| Compound | Symmetry | System | Functional | Remark | Result |
|---|---|---|---|---|---|
| GaAs₁₋ₓPₓ (x = 0.1875)/In₀.₁₈₇₅Al₀.₃₁₂₅Ga₀.₅As on GaAs(001) | - | - | ML-HSE06+SOC | this method failed a lab check | conduction band discontinuity ΔEc (positive if higher in In₀.₁₈₇₅Al₀.₃₁₂₅Ga₀.₅As) 0.0 eV |
| AuCo₂ | Fm3̄m | - | ML-r2SCAN | - | modulus of rigidity (G) 50 GPa |
| magnesium metasilicate (MgSiO₃) | Cmcm | Si-on-Mg antisite (Si(Mg)), Δμ at the growth limit of lowest defect ΔHf | ML-r2SCAN with HSE06 band edges | further charges may be stable | defect formation energy E^f for a mid-gap Fermi level 2.5 eV |
| YFe₄SiSb₂Te₈ | I4̄m2 | - | ML-r2SCAN | - | formation energy from the elements -0.2 eV per atom |
| La₃Bi₅O₁₂ | I2₁3 | migration of the O vacancy, ion charge: -2, path: the easiest | ML-HSE06 on a learned potential's paths | - | diffusion energy barrier 0.5 eV |
| Ti₃Si₂N (101̄4) surface | P3̄m1 | - | ML-r2SCAN | - | N adsorption energy (r2SCAN) -1.7 eV |
| Ga₂SiN₃ | Cm | - | ML-r2SCAN | - | static εr 10 |
| Ni (111)/Li₂SiO₃ (100) interface | - | - | ML-r2SCAN+rVV10 with HSE06 band edges | - | Schottky barrier Φn 3.4 eV |
| Os (0001)/CaO (110) interface | - | - | ML-r2SCAN+rVV10 with HSE06 band edges | - | Schottky barrier Φn 2.3 eV |
| Ga2AsPt2Se5F7 | Pna21 | (100) surface, from the bulk band edges | ML-HSE06 | - | valence band maximum below the vacuum level 7.1 eV |
| 1L-WS₂ supported on Ru (101̄0) | - | - | ML-r2SCAN+rVV10 | - | unrelaxed W_sep 1.6 J m⁻² |
| HfIr₂Si₂ (112̄0) surface | P3₁ | - | ML-r2SCAN | - | workfunction 4.6 eV |
| a-Sc₀.₇Si₀.₃O₁.₆₅/InP stack | - | - | ML-r2SCAN with hybrid band edges | a learned potential made the glass; this method failed a lab check | conduction band discontinuity ΔEc (positive if higher in Sc₀.₇Si₀.₃O₁.₆₅) 3.1 eV |
| MnSi2O6 | P42/mnm | (110) surface | ML-PBEsol | - | surface energy γ 1.3 J m⁻² |
| argyrodite-type Cu₇PS₆ | P2₁3 | P-on-Cu antisite (P(Cu)) | ML-HSE06 | further charges may be stable | ε(0/−1) − Ev 1.5 eV |
| Y₃NpI₃ | P2₁/m | - | ML-r2SCAN+rVV10 | - | modulus of rigidity (G) 19 GPa |